Surrogate-model predictions (not first-principles results):

ML-r2SCAN+rVV10 with HSE06 band edges run on Sr3InAs3 (space group #64), As on the In site (remark: further charges may be stable) finished: transition level above valence band (0/-1) = 1.09 eV
ML-DFT-r2SCAN run on HoZrF7 (space group Cmme) finished: formation energy = -3.92 eV/atom
ML-r2SCAN+rVV10 with HSE06 band edges run on cubic GeTe(110)/mullite-type Bi2Al4O9(100) heterojunction finished: valence offset (film less substrate) = 2.68 eV
ML-DFT-HSE06 run on Na2AlTaO5 (space group Pnma), (100) surface, from the bulk band edges finished: ionization potential = 6.83 eV
ML-DFT-r2SCAN run on BaZrBiSb10 (space group P2/m) finished: resistivity at 300 K = 112 μΩ cm
ML-DFT-HSE06 run on Ba4Y3Mg2MoO12 (space group #36) finished: estimated band gap = 2.32 eV
ML-DFT-r2SCAN run on largely disordered Sn3Pt on amorphous ZrO2 (remark: a learned potential made the glass) finished: unrelaxed work of separation = 0.59 J/m²
ML-DFT-r2SCAN run on Li4NiGa2 (space group #160) finished: estimated band gap = 0.00 eV